{"compound": "In2O3", "space_group": "Ia-3", "system": "Ni on In's site, in the growth that favours it most", "method": "ML-r²SCAN with HSE06 band edges", "remark": "further charges may be stable", "formation energy (EF = Eg/2) [eV]": 1.02}
{"compound": "AgCd2AlS4", "space_group": "I-42m", "system": "Al vacancy, in the growth that favours it most", "method": "ML-r²SCAN with HSE06 band edges", "remark": "further charges may be stable", "formation energy (EF = Eg/2) [eV]": 2.64}
{"compound": "Au7Bi7MnS15", "space_group": "P2/c", "system": "substitutional O on the S site, optimal growth conditions for forming the defect", "method": "ML-r²SCAN with HSE06 band edges", "remark": "further charges may be stable", "formation energy (EF = Eg/2) [eV]": 0.84}
{"compound": "SrTe3S6", "space_group": "Cmc21", "system": "S vacancy, optimal growth conditions for forming the defect", "method": "ML-r²SCAN+rVV10 with HSE06 band edges", "remark": "further charges may be stable", "formation energy (EF = Eg/2) [eV]": 0.58}
{"compound": "Cd2SnSiP4", "space_group": "I-4", "system": "Cd vacancy, in the growth that favours it most", "method": "ML-r²SCAN with HSE06 band edges", "remark": "further charges may be stable", "formation energy (EF = Eg/2) [eV]": 1.80}
{"compound": "CdCuAgSiS4", "space_group": "I-4", "system": "substitutional N on the Si site, optimal growth conditions for forming the defect", "method": "ML-r²SCAN with HSE06 band edges", "remark": "further charges may be stable", "formation energy (EF = Eg/2) [eV]": 4.12}
{"compound": "CdCu2SiSe4", "space_group": "Pmn21", "system": "Ir at an interstitial site", "method": "an ML model of the study of a defect (r²SCAN, against HSE06's band edges)", "remark": "further charges may be stable", "E_f(defect) at EF = (EV + EC)/2 for the most favorable chemical potentials [eV]": 3.32}
{"compound": "Al4C2SeS", "space_group": "I-4", "system": "substitutional N on the S site", "method": "an ML model of the study of a defect (r²SCAN, against HSE06's band edges, with one trapped carrier's self-interaction removed)", "remark": "further charges may be stable", "E_f(defect) at EF = (EV + EC)/2 for the most favorable chemical potentials [eV]": 2.64}